# Neural-network predictions (not calculations)

| Compound | Theory | Remark | Interfacial work of separation [J m-2] |
|---|---|---|---|
| Pnma ZrPtGe(100) on Pm-3m TmMg(100) | ML-r2SCAN+rVV10 | this method failed a lab check | 3.83 |
| orthorhombic BaPd(010)/tetragonal ZrO₂(101) interface | ML-r2SCAN+rVV10 | this method failed a lab check | 0.69 |
| cubic LaPt₂(100)/hexagonal Ru(0001) interface | ML-r2SCAN+rVV10 | this method failed a lab check | 3.43 |
| bcc Na(111)/tetragonal Mn₂Au(110) interface, fit 3 | ML-r2SCAN+rVV10 | this method failed a lab check | 1.23 |
| cubic CeO₂(110)/hexagonal NbAu₂(112̄0) interface | ML-r2SCAN+rVV10 | this method failed a lab check | 2.27 |
| ferroelectric orthorhombic ZrO₂(210)/cubic BaO(100) interface | ML-r2SCAN+rVV10 | this method failed a lab check | 1.36 |
| I4/mmm Bi2O2Se(103) on F-43m CdSe(110) | ML-r2SCAN+rVV10 | this method failed a lab check | 0.58 |
| P-62m TaN(10-10) on P-6m2 InSe(0001) | ML-r2SCAN+rVV10 | this method failed a lab check | 1.45 |
| cubic ZnSe(100)/cubic SnTe(110) interface | ML-r2SCAN+rVV10 | this method failed a lab check | 0.55 |
| trigonal ZrTe₂(0001)/cubic CsF(100) interface | ML-r2SCAN+rVV10 | this method failed a lab check | 0.20 |
| orthorhombic SrNbO₃(010)/rhombohedral KDyS₂(101̄4) interface | ML-r2SCAN+rVV10 | this method failed a lab check | 1.55 |
| α2-Ti₃Al(0001)/cubic SrPd₂(111) interface, fit 2 | ML-r2SCAN+rVV10 | this method failed a lab check | 2.66 |
| hexagonal Ti₅Si₃(101̄1)/cubic Ir(110) interface | ML-r2SCAN+rVV10 | this method failed a lab check | 6.14 |
| P-62m TaN(10-10) on P42/mnm TiO2(100) | ML-r2SCAN+rVV10 | this method failed a lab check | 2.71 |
| orthorhombic Si₂N₂O(110)/cubic SrTiO₃(110) interface, fit 2 | ML-r2SCAN+rVV10 | this method failed a lab check | 1.95 |
| monoclinic Sr₂B₂O₅(101)/delafossite PtCoO₂(011̄2) interface, fit 3 | ML-r2SCAN+rVV10 | this method failed a lab check | 0.95 |